Li8P2S [C2/m], (201) facet; ML-r2SCAN+rVV10; ionization potential 3.2 eV
CuSiO3 [R-3], (11-23) facet; ML-r2SCAN+U; ionization potential 6.8 eV
ordered Ba0.75Sr0.25O [P63mc], (10-10) facet; ML-DFT (r2SCAN); ionization potential 2.9 eV
Te2Si3O12 [P321], (0001) facet; ML-DFT (r2SCAN); ionization potential 8.0 eV
Zn2Ti3Ta2O13 [P-1], (101) facet; ML-DFT (r2SCAN); ionization potential 7.4 eV
NiSr2(VO4)2 [P21], (102) facet; ML-DFT (r2SCAN); ionization potential 6.0 eV
Li8TeWSeSO8 [P-1], (011) facet; ML-DFT (r2SCAN); ionization potential 5.2 eV
SbAs3Se6 [P-1], (001) facet; ML-r2SCAN+rVV10; ionization potential 5.5 eV
EuTa3O9 [P21/m], (10-2) facet; ML-DFT (r2SCAN); ionization potential 7.3 eV
monoclinic Ba2BiSbO6, (111) facet; ML-r2SCAN+rVV10; ionization potential 5.4 eV
CsCdRhF6 [Imma], (301) facet; ML-r2SCAN+rVV10; ionization potential 5.7 eV
Sr2SnO4 [P21/c], (110) facet; ML-r2SCAN+rVV10; ionization potential 4.9 eV
La2Pd2S5 [I4/m], (001) facet; ML-r2SCAN+rVV10; ionization potential 5.5 eV
Ca3FeO4 [Cm], (010) facet; ML-DFT (r2SCAN); ionization potential 2.7 eV
DyC4H2O4·2H2O [P21/c], (100) facet; ML-r2SCAN+rVV10 (remark: 4f levels left out); ionization potential 6.8 eV
Si2Te3 [P6122], (10-10) facet; ML-DFT (r2SCAN); ionization potential 5.4 eV
Ag2GeS3 [P21/c], (001) facet; ML-DFT (r2SCAN); ionization potential 5.8 eV
Sr2MgNiPt4O12 [Pnma], (001) facet; ML-DFT (r2SCAN); ionization potential 4.7 eV
ScSbO4 [P2/c], (010) facet; ML-DFT (r2SCAN); ionization potential 7.5 eV
Ca3BeO4 [R-3c], (0001) surface; ML-DFT (r2SCAN); ionization potential 4.6 eV
Cs2Se5 [P212121], (120) surface; ML-r2SCAN+rVV10; ionization potential 4.2 eV
FrRb2TlAt4 [P4/mmm], (110) facet; ML-r2SCAN+rVV10; ionization potential 5.1 eV
Ba3AlSb3 [Pnma], (100) facet; ML-DFT (r2SCAN); ionization potential 3.1 eV
BaRaPbO3 [P21/c], (10-1) surface; ML-DFT (r2SCAN); ionization potential 3.7 eV